These calculated values have been blurred a little, so none is exact.

What does approximate r2SCAN+rVV10 with HSE06 band edges give for the CBO (film relative to the substrate) of C2/c Ta2O5(100) on Cm ScAl3N4(010) [wurtzite (11-20)]? about -0.4 eV.
Going by approximate r2SCAN with hybrid band edges, the conduction band discontinuity (insulator relative to the semiconductor) for the a-P0.7Lu0.3O2.2/GaN insulator-semiconductor interface (remark: a learned potential made the glass; this method failed a lab check: barrier for electrons) should be about 4.3 eV.
For reference, the approximate r2SCAN meta-GGA upper limit of the migration energy for three-dimensional diffusion for Ga migration by the interstitial mechanism in WSe2 (P63/mmc, bulk 2H, charge +1) (remark: r2SCAN's barrier changed by -0.13 eV from the smaller supercell to the larger, so it may not be converged in the cell's size) is about 4.57 eV.
According to approximate HSE06 hybrid DFT, the bulk-to-interface segregation energy ΔE_seg (GaSb bulk reference) for the hydrogen interstitial at the interface between InAs and the GaSb(001) substrate (at a coverage of 1.33 × 10¹⁴ atoms cm⁻²) equals about -0.09 eV.
In the approximate r2SCAN (Ansatz, on a learned potential's structure, mesh ang: 32) description of the H-doped W Σ3(111) grain boundary (interstitial site 1), the GB segregation energy E_seg per defect is -1.01 eV.
The approximate HSE06 hybrid DFT functional places the E_bind (neutral pair from neutral constituents, positive if bound) for a pair made of C on the O site and H in an interstitial position (C(O)–H(i)) in bixbyite indium oxide (Ia-3) at about 1.07 eV.
The E_bind (EF at midgap, positive if bound) for a pair made of N on the C site and antisite Si on the C sublattice (N(C)–Si(C)) in 4H-silicon carbide, according to approximate HSE06 hybrid DFT, is about 0.31 eV.
Method: approximate HSE06 hybrid DFT; property: ΔEm for 3D migration; structure: diffusion of interstitial Si in cadmium telluride (charge state +2); value: 0.83 eV.
The approximate r2SCAN+rVV10 with HSE06 band edges data give the φBp for orthorhombic TiGe2 (001)/orthorhombic PdSe2 (001) (remark: this method failed a lab check: a barrier's change between two metals on one substrate) as about 0.59 eV.
The table lists the approximate HSE06 hybrid DFT E_bind (neutral pair from neutral constituents, positive if bound) for a pair made of Mo on the In site and N on the O site (Mo(In)–N(O)) in bixbyite indium oxide (Ia-3) as 1.89 eV.
With the approximate HSE06 with spin–orbit coupling functional, the n-SBH change for Sb_Si at the a-Ti0.50Si0.50/Si contact (sample 11, plane 2, site 4, neighbours: 3 Ti, 2 Si) works out to -0.2 eV.
The table lists the approximate r2SCAN meta-GGA diffusion activation energy for Ti migration by the vacancy mechanism in Ta (Im-3m, bcc, on Ta's site, paired with a vacancy of Ta) as about 3.65 eV.
When a pair made of a Ge substitutional and a S substitutional (Ge(C)–S(C)) in diamond (carbon) is treated with approximate r2SCAN meta-GGA, the transition level ε(+1/+2) measured from the VBM is about 1.55 eV.
The approximate r2SCAN meta-GGA prediction for the vacancy formation energy E_f of vacancy-mediated vanadium diffusion on the Ti sublattice in titanium (P6_3/mmc, hcp) (remark: The search reached its limit of time before it had tried every likely hop, so a lower path is likelier than usual) is 2.82 eV.
The approximate HSE06 with spin–orbit coupling number for the CBO (second layer relative to the first layer) of the interface of GaSb with In0.5Al0.5As0.5625Sb0.4375 (substrate: GaSb(001)) is 0.02 eV.
Method: approximate r2SCAN meta-GGA; property: diffusion activation energy; structure: In migration by the vacancy mechanism in Rh (Fm-3m, fcc, on Rh's site, paired with a vacancy of Rh); value: about 3.46 eV.
Approximate HSE06 hybrid DFT predicts the E_bind (EF at midgap, positive if bound) for a pair made of O on the N site and O on the N site (O(N)–O(N)) in c-boron nitride to be about -0.73 eV.
